Machine-learning estimates, not calculations

* h-BN [P63/mmc], Ti_B-Y_B: estimated HSE06 (remark: shallow levels aren't counted) acceptor ionization energy (0/-1) 4.41 eV
* rutile SnO2, Ni_Sn-Zn_Sn: surrogate HSE06 (remark: shallow levels aren't counted) acceptor ionization energy (0/-1) 1.07 eV
* Y2O3 [Ia-3], S migration by the vacancy mechanism, bixbyite, on O's site, paired with a vacancy of O, charge 0: estimated r2SCAN migration barrier 2.8 eV
* c-In2O3, Mo_In-Mo_In: ML-predicted HSE06 complex binding energy (energy released on pairing) for Mo_In•• + Mo_In•• ⇌ (Mo_In-Mo_In)•••• -1.11 eV
* monoclinic InGaZnO4 [P2/m], Re_In-Sr_In, ordered mixed crystal: ML-estimated HSE06 complex binding energy (energy released on pairing) for Re_In•••• + Sr_In′ ⇌ (Re_In-Sr_In)••• 1.37 eV
* diamond-cubic Ge, V_Ge-mediated Te_Ge diffusion, 1- charge state: ML-HSE06 migration barrier 1.08 eV
* rutile GeO2, F_O-C_i: ML-predicted HSE06 (remark: shallow levels aren't counted) (+2/+1) charge transition level above the VBM 2.27 eV
* diamond-cubic C, interstitial silicon (Si_i) diffusion, 4+ charge state: ML-r2SCAN migration barrier 2.74 eV
* wurtzite AlN, Zn_Al-C_i: ML-HSE06 complex binding energy (energy released on pairing) for Fermi level at the valence band maximum 2.28 eV
* α-quartz SiO2, I_O-N_O: ML-HSE06 complex binding energy (energy released on pairing) for I_O× + N_O′ ⇌ (I_O-N_O)′ 0.37 eV
* monoclinic HfO2 [P21/c], Cu on Hf's site next to Sr on Hf's site: estimated HSE06 (remark: shallow levels aren't counted) (+1/0) charge transition level above the VBM 0.35 eV
* θ-Al2O3, Cu_Al-F_i: ML-predicted HSE06 complex binding energy (energy released on pairing) for Cu_Al× + F_i× ⇌ (Cu_Al-F_i)× 0.79 eV
* cubic Sc2O3 [Ia-3], complex formed by gallium incorporated on the oxygen sublattice and interstitial vanadium: ML-predicted HSE06 (remark: shallow levels aren't counted) (-1/-2) charge transition level above the VBM 4.89 eV
* sinoite (Si2N2O), Cl_O-Co_i: ML-predicted HSE06 complex binding energy (energy released on pairing) for Fermi level at the valence band maximum -1.54 eV
* tetragonal SnO, P_O-H_i: ML-HSE06 complex binding energy (energy released on pairing) for neutral pair from neutral constituents 1.22 eV
* monoclinic ZrO2, Ca_Zr-Mn_i: ML-HSE06 (remark: shallow levels aren't counted) (-1/-2) charge transition level above the VBM 3.96 eV
* 2H-MoS2, Ca_Mo-N_S: estimated HSE06 (remark: shallow levels aren't counted) acceptor ionization energy (0/-1) 0.25 eV
* monoclinic HfZrO4 [Pc], Lu_Hf-Be_i, ordered mixed crystal: surrogate HSE06 complex binding energy (energy released on pairing) for neutral pair from neutral constituents 3.66 eV
* 4H-SiC, complex formed by magnesium incorporated on the carbon sublattice and vanadium incorporated on the carbon sublattice: estimated HSE06 complex binding energy (energy released on pairing) for Mg_C•• + vanadium_C• ⇌ (Mg_C-vanadium_C)••• 0.37 eV
* hexagonal La2O3, F_O-Cu_i: estimated HSE06 complex binding energy (energy released on pairing) for F_O′ + Cu_i′ ⇌ (F_O-Cu_i)′′ 0.74 eV
* zinc-blende SiGe, Mn_Si-H_i, ordered mixed crystal: surrogate HSE06 (remark: shallow levels aren't counted) (-1/-2) charge transition level above the VBM 1.01 eV
* 2H-WSe2, B_W-Sb_W: estimated HSE06 (remark: shallow levels aren't counted) (-1/-2) charge transition level above the VBM 0.66 eV
* wurtzite GaN [P63mc], V_Ga-Li_i: surrogate HSE06 complex binding energy (energy released on pairing) for neutral pair from neutral constituents 3.62 eV
* monoclinic Ga2O3, Ca_Ga-Mn_i: surrogate HSE06 (remark: shallow levels aren't counted) (+2/+1) charge transition level above the VBM 1.85 eV